Compound	Symmetry	Case	Theory	Remark	Result
Fm-3m LiI(100) on P-3m1 Li2CeP2(0001)	-	-	ML-r2SCAN+rVV10 with HSE06 band edges	-	VBO (film − the substrate) -1.5 eV
amorphous Mg₂₅Se₆₂S₁₃ (at.%)	-	-	ML-r2SCAN+rVV10	a learned potential made the glass	Young modulus 25 GPa
rhombohedral Co2 Ga4 Mn1	R3̄m	-	ML-r²SCAN	-	modulus of elasticity in shear 66 GPa
Cs2MnO4	Pnma	-	ML-r2SCAN+U	-	effective mass of electrons 6 m0
monoclinic Bi1 Br4 Cl4 Pd1 Rb3(011) surface	P2₁	from the bulk band edges	ML-HSE06	-	ionization energy 6.7 eV
Fm-3m HfO2(110) on Cmcm Ta3N5(110)	-	-	ML-r2SCAN+rVV10 with HSE06 band edges	-	VBO (film − the substrate) -1.7 eV
amorphous (ZrO₂)₀.₄₉₄(SiO₂)₀.₃₀₁(La₂O₃)₀.₁₂(B₂O₃)₀.₀₈₄	-	-	ML-r2SCAN with HSE06's shift	a learned potential made the glass; this method failed a lab check	predicted optical band gap E_g from the Tauc plot 5.5 eV
monoclinic O3 Se1 Zn1	P2₁	-	ML-r²SCAN	-	κ_L (avg., isotopically pure, 300 K, r2SCAN-BTE) 1.7 W/(m·K)